{"formula": "Cmcm SnSe(010) on F-43m GaN(110)", "xc": "ML-r2SCAN+rVV10 with HSE06 band edges", "valence band offset (film relative to the substrate) [eV]": 1.82}
{"formula": "cubic IrP3(110)/cubic BaSnO3(110) heterojunction, coincidence cell 2", "xc": "ML-r2SCAN+rVV10 with HSE06 band edges", "valence band offset (film relative to the substrate) [eV]": 3.34}
{"formula": "orthorhombic BiNbO4(010)/hexagonal ZnO(11-20) heterojunction, coincidence cell 3", "xc": "ML-r2SCAN+rVV10 with HSE06 band edges", "valence band offset (film relative to the substrate) [eV]": -0.70}
{"formula": "tetragonal HgCdTe2(001) [zincblende (100)]/C-type Lu2Si2O7(010) heterojunction", "xc": "ML-r2SCAN+rVV10 with HSE06 band edges", "valence band offset (film relative to the substrate) [eV]": 2.38}
{"formula": "tetragonal CuGaS2(110)/B2 TlCl(100) heterojunction", "xc": "ML-r2SCAN+rVV10 with HSE06 band edges", "valence band offset (film relative to the substrate) [eV]": 0.15}
{"formula": "tetragonal BaS3(100)/Ca2OSe(001) [P4/nmm] heterojunction, coincidence cell 2", "xc": "ML-r2SCAN+rVV10 with HSE06 band edges", "valence band offset (film relative to the substrate) [eV]": -0.47}
{"formula": "tetragonal WO3(001)/rhombohedral BaTiF6(10-10) heterojunction", "xc": "ML-r2SCAN+rVV10 with HSE06 band edges", "valence band offset (film relative to the substrate) [eV]": 2.24}
{"formula": "Pm-3m ScF3(100) on Pna21 CdP2(100)", "xc": "ML-r2SCAN+rVV10 with HSE06 band edges", "valence band offset (film relative to the substrate) [eV]": -5.96}
{"formula": "Cmce KO(111) on Immm RbO(011)", "xc": "ML-r2SCAN+rVV10 with HSE06 band edges", "valence band offset (film relative to the substrate) [eV]": -0.28}
{"formula": "cubic Rb3AuO(110)/orthorhombic BiNbO4(010) heterojunction", "xc": "ML-r2SCAN+rVV10 with HSE06 band edges", "valence band offset (film relative to the substrate) [eV]": 1.77}
{"formula": "cubic LiCl(100)/cubic SrZrO3(100) heterojunction", "xc": "ML-r2SCAN+rVV10 with HSE06 band edges", "valence band offset (film relative to the substrate) [eV]": -0.71}
{"formula": "Cmcm Ta3N5(110) on Pnma Ca2Ge(011)", "xc": "ML-r2SCAN+rVV10 with HSE06 band edges", "valence band offset (film relative to the substrate) [eV]": -2.22}
{"formula": "F-43m YNiBi(100) on Pnma SrY2O4(001)", "xc": "ML-r2SCAN+rVV10 with HSE06 band edges", "valence band offset (film relative to the substrate) [eV]": 3.99}
{"formula": "monoclinic In2O3(100)/cubic BaS(100) heterojunction", "xc": "ML-r2SCAN+rVV10 with HSE06 band edges", "valence band offset (film relative to the substrate) [eV]": -1.53}
{"formula": "Pa-3 SrN2O6(100) on Fm-3m Be2C(111)", "xc": "ML-r2SCAN+rVV10 with HSE06 band edges", "valence band offset (film relative to the substrate) [eV]": -4.98}
{"formula": "zircon-type HfSiO4(100)/orthorhombic InSbS3(001) heterojunction", "xc": "ML-r2SCAN+rVV10 with HSE06 band edges", "valence band offset (film relative to the substrate) [eV]": -2.46}
{"formula": "SnSe(010) [Cmcm]/rhombohedral InBO3(10-14) heterojunction", "xc": "ML-r2SCAN+rVV10 with HSE06 band edges", "valence band offset (film relative to the substrate) [eV]": 3.65}
{"formula": "cubic GaAs(110)/cubic Cu3VS4(110) heterojunction", "xc": "ML-r2SCAN+rVV10 with HSE06 band edges", "valence band offset (film relative to the substrate) [eV]": 0.50}
{"formula": "cubic KCl(100)/SiC(100) [F-43m] heterojunction, coincidence cell 2", "xc": "ML-r2SCAN+rVV10 with HSE06 band edges", "valence band offset (film relative to the substrate) [eV]": -3.39}
{"formula": "SiC(110) [F-43m]/cubic SrZrO3(110) heterojunction", "xc": "ML-r2SCAN+rVV10 with HSE06 band edges", "valence band offset (film relative to the substrate) [eV]": 2.26}
{"formula": "tetragonal AgInSe2(101)/tetragonal CdSnAs2(100) heterojunction, coincidence cell 2", "xc": "ML-r2SCAN+rVV10 with HSE06 band edges", "valence band offset (film relative to the substrate) [eV]": -0.50}
{"formula": "cubic MgS(100)/cubic SrS(100) heterojunction", "xc": "ML-r2SCAN+rVV10 with HSE06 band edges", "valence band offset (film relative to the substrate) [eV]": -0.03}
{"formula": "Fm-3m CaO(100) on I-42d CuBS2(101)", "xc": "ML-r2SCAN+rVV10 with HSE06 band edges", "valence band offset (film relative to the substrate) [eV]": -1.32}
{"formula": "SiC(110) [F-43m]/rhombohedral NaYS2(10-11) heterojunction", "xc": "ML-r2SCAN+rVV10 with HSE06 band edges", "valence band offset (film relative to the substrate) [eV]": 0.55}